Surrogate-model predictions

compound; system; theory; remark; result
fluorite-type CoSi2; diffusion of Si-site Ag via Si vacancies; surrogate r2SCAN meta-GGA; -; migration barrier 1.78 eV
4H-SiC; complex formed by an interstitial Cr atom and B incorporated on the Si sublattice; ML-HSE06 hybrid DFT; shallow levels aren't counted; (0/+) defect level above the top of the valence band 1.75 eV